Surrogate-model predictions

## TiN, diffusion of the Sn(N)-V(N) complex
ML-predicted r²SCAN results
migration barrier: 4.04 eV

## orthorhombic YF3, Pt hopping between interstitial positions, doubly positive
ML-estimated HSE06 results
migration barrier: 2 eV

## rhombohedral TaLiO3, Co hopping between interstitial positions, singly positive
ML-r²SCAN results
migration barrier: 1.43 eV

## wurtzite BeO, Ge hopping between interstitial positions, doubly negative
ML-estimated HSE06 results
migration barrier: 1.27 eV

## rock-salt ZrN, diffusion of nitrogen-site silver via nitrogen vacancies
estimated r²SCAN results
migration barrier: 3.68 eV

## BAs in F-43m, H migration by the interstitial mechanism, zinc-blende, charge +1
surrogate r²SCAN results
migration barrier: 0.64 eV

## zinc-blende ZnS, Sb hopping between interstitial positions, singly positive
ML-r²SCAN results
migration barrier: 0.77 eV

## AlAs in F-43m, I migration by the interstitial mechanism, zinc-blende, charge +1
surrogate r²SCAN results
migration barrier: 1.31 eV

## GaP, Ni hopping between interstitial positions, singly positive
surrogate r²SCAN results
migration barrier: 0.38 eV

## hcp Co, diffusion of the P(Co)-V(Co) complex
ML-r²SCAN results
migration barrier: 0.82 eV

## fluorite-type NiSi2, diffusion of the Ga(Ni)-V(Ni) complex
ML-r²SCAN results
migration barrier: 3.19 eV

## cuprite Cu2O, Be hopping between interstitial positions, doubly positive
ML-predicted HSE06 results
migration barrier: 0.65 eV

## Ge, P hopping between interstitial positions, singly negative
ML-estimated r²SCAN results
migration barrier: 0.64 eV

## Y3Al5O12 in Ia-3d, Mo migration by the interstitial mechanism, garnet, charge +3
surrogate r²SCAN results
migration barrier: 1.42 eV

## 4H-SiC, Co hopping between interstitial positions, singly positive
estimated r²SCAN results
migration barrier: 2.24 eV

## rutile TiO2, Cu hopping between interstitial positions, triply positive
ML-estimated r²SCAN results
migration barrier: 0.44 eV